Read every value below as a machine-learned estimate of what the stated method would give, not as a calculation or measurement. Some random noise has been added.

We consider the Be(0001)/MoB2(10-14) (rhombohedral MoB2 structure) boundary decorated with S at 0.56 monolayer coverage (remark: this method has passed no lab check, and failed one on pairs that react), for which the ML-predicted r2SCAN+rVV10 relaxed separation work is about 2.1 J/m2.
With exchange and correlation described by ML-predicted HSE06, the pair stabilization energy (energy saved by combining two neutral defects into a neutral complex) for a defect pair in diamond with the Hf_C substitutional defect next to Mn at an interstitial site is 3.57 eV.
Our ML-predicted HSE06 estimate of the trap binding energy (last interstitial only, all species neutral, positive if trapped) for a vacancy whose nearest neighbours include three Al in silicon after capturing vanadium at an interstitial site is 2.26 eV.
We report the ML-predicted HSE06 pair stabilization energy (energy saved by combining two neutral defects into a neutral complex) for a single Pd interstitial and the Be_Ga substitutional defect in adjacent positions in the zinc-blende GaSb lattice as about 0.8 eV.
Modelling Mg at a site normally held by Si at the junction of ZrVSi (relaxed from COD 9008332) and Si(001) (remark: an idealized interface) with ML-predicted r2SCAN, one finds that the solute segregation energy (energy with the dopant at its preferred interface site less that with it in the semiconductor) is -1.8 eV.
The ML-predicted HSE06 value of the complex binding energy (sum of the two neutral formation energies minus that of the neutral pair) for Li at a site normally held by Ga directly beside substitutional S on the Sb site in GaSb is 1.79 eV.
Property: binding energy (drop in energy from two distant neutral defects to one neutral pair); system: a single Cu atom replacing W and O occupying one S site on neighbouring sites in bulk 2H-WS2; ML-predicted HSE06 value: 0.40 eV.
According to ML-predicted HSE06, the interstitial-to-cluster binding energy for O at an interstitial site bound to the vacancy-dopant cluster Te4V in germanium (remark: all defects neutral) equals about 0.3 eV.
In the case of cubic BN with the Au interstitial sitting right next to the Mn interstitial, the binding energy (separated minus paired, all defects neutral) from ML-predicted HSE06 is 3.5 eV.
ML-predicted HSE06 total binding energy (fully separated minus clustered, neutral charge states throughout) for a cluster of one Ga and two As substituted next to a vacancy in Ge (Fd-3m): 3.5 eV.
Evaluating the pair binding energy for substitutional Se on the Te site adjacent to one Sb atom in place of a host Te atom in zinc-blende ZnTe (remark: all defects neutral) with ML-predicted HSE06 gives 0.3 eV.
Our ML-predicted HSE06 estimate of the neutral-pair binding energy (positive when the pair is more stable than its separate neutral parts) for Se substituting for Ge with one Cr atom in an interstitial position as its nearest neighbour in germanium is about 1.39 eV.
The segregation energy (minimum dopant energy over interface sites minus its energy within the semiconductor) for a single Pt interstitial where Os meets Si(111) (remark: an idealized interface), according to ML-predicted r2SCAN, is -1.2 eV.
What does ML-predicted r2SCAN give for the segregation energy (dopant energy at the best interface site minus that inside the semiconductor) of the Ag_i defect at the SiGe(110) face beneath a layer of NbSi2 (CrSi2 type) (remark: an idealized interface)? about -2.3 eV.
Result for a layer of Sn(100) on a substrate of zircon-type ZrSiO4(101) with F at 1.10 monolayer coverage sandwiched between them (remark: this method failed a lab check: a work of adhesion's change between two substrates), ML-predicted r2SCAN+rVV10 level, relaxed film-substrate work of separation: 1.8 J/m².
For an interface holding 7.4e14 S atoms per square centimetre between Sn(100) and MoO2(-101) (tugarinovite structure) (remark: not checked against measurements), the relaxed interfacial work of separation expected from ML-predicted r2SCAN is 0.4 J/m2.
System: the first-neighbour pair formed by the O-on-F substitution and the Ru-on-Ca substitution in fluorite CaF2 (remark: all defects neutral); functional: ML-predicted HSE06; defect-defect binding energy: about 6.37 eV.
For the 1NN complex of the Cd_Ge substitutional defect with an extra F atom between lattice sites in SiGe, ML-predicted HSE06 gives the neutral-state binding energy as 1.3 eV.
